Estimated by a model fitted to DFT

crystal  symmetry  case  method  result
baddeleyite-type HfO2  -  Ta-on-Hf substitution paired with the Re-on-Hf substitution at nearest-neighbour distance  surrogate HSE06  binding energy (Fermi level at the conduction band's bottom) -0.05 eV
alpha-Al2O3  -  P occupying one Al site adjacent to one Nb atom in place of a host Al atom  ML-predicted HSE06  fixed-charge binding energy for Nb_Al(0) + P_Al(0) → Nb_Al–P_Al(0) 1.13 eV
β-Ga2O3  -  1NN complex of Se occupying one O site with a single Li atom replacing Ga  surrogate HSE06  pair binding energy (Li_Ga(+1) + Se_O(+3) → Li_Ga–Se_O(+4)) 5.52 eV
wurtzite GaN  P63mc  silver in place of one gallium atom paired with interstitial fluorine  surrogate HSE06  pair binding energy (Ag_Ga(0) + F_i(+1) → Ag_Ga–F_i(+1)) 0.72 eV